Approximate values from a learned model for materials that may not exist.

When 1L-SnS$_{2}$ contacted by AuAl$_{2}$ (111) is calculated with ML-r2SCAN+rVV10, the unrelaxed work of separation is 3.1 J/m². When hexagonal CsP$_{4}$O$_{6}$F in P6/mmm is calculated with ML-r2SCAN+rVV10 (remark: without LO-TO splitting), the highest zone-center phonon is 1119 cm-1. We ran ML-r2SCAN with hybrid band edges on a-La$_{0.7}$Y$_{0.3}$O$_{1.29}$N$_{0.14}$ on an InGaAs$_{2}$ substrate (remark: a learned potential made the glass; this method failed a lab check) and found that its electron barrier is 2.3 eV. We ran ML-r2SCAN with HSE06's shift on lead tantalum oxide glass (Ta/(Pb+Ta) = 0.35) (remark: a learned potential made the glass; this method failed a lab check) and found that its predicted Tauc gap is 3.4 eV.